ML-r2SCAN gives Co alloyed with Rh (T = 600 K) a Gibbs energy of GB segregation of -0.23 eV.
ML-r2SCAN gives Al alloyed with B (T = 550 K) a Gibbs energy of GB segregation of -0.82 eV.